Estimates, from a fitted model

Columns: ML-estimated heat conductivity [W m⁻¹ K⁻¹]; ML-estimated volume per atom [Å³]; ML-estimated bulk modulus [GPa]
Al1 Rb1 Se2 = 1.19 30.7 19.1
monoclinic B3 Cu4 Gd1 O10 (Cm, no. 8) = 2.70 10.75 105
Mn1 Ni1 Sn1 = 24.5 17.33 90
Li6Sr9Sb8 = 1.99 29.5 35.7
Sb$_{0.6}$As$_{1.4}$Se$_{3}$ = 0.82 25.8 24.4
CuCr$_{1.57}$Ge$_{0.43}$S$_{4}$ = 1.67 17.35 90
Bi10 Cr3 O24 = 1.15 15.39 57
Mo$_{0.85}$Hf$_{0.15}$ = 72 16.29 229
Ta0.7544Zr0.0076B2 = 53 8.95 288
Al1 Co1 Zr1 = 10.9 15.84 137
Na3B6BrO10 = 2.52 11.89 60
Ag1 S2 Y1 = 1.17 22.6 61
In2 Zn1 = 93 22.2 51
ScNi0.94Pd0.06Sb = 6.4 18.75 107
Dy6 Fe1 Se2 = 1.22 24.7 64
Ba1 F1 O3 Sb1 Sr1 = 1.17 18.90 46.6
Ca$_{1.004}$Mg$_{0.982}$Mn$_{0.0024}$Cu$_{0.0006}$Fe$_{0.011}$C$_{2}$O$_{6}$ = 5.7 10.60 98
LiY$_{0.22}$Lu$_{0.78}$F$_{4}$ = 3.79 11.67 85
Cd1 P1 Sb1 Sn1 = 2.47 29.0 56
Ga1 Si1 Te3 = 1.06 29.6 32.9
Nb2 Ni1 O4 = 2.99 11.32 176
As4 Li1 Nb3 O12 = 1.99 14.16 51
Zn$_{0.84}$Be$_{0.0368}$Hg$_{0.0032}$Mg$_{0.12}$Se = 3.18 22.9 64
Cs1 S3 Y1 Zn1 = 1.31 26.7 31.3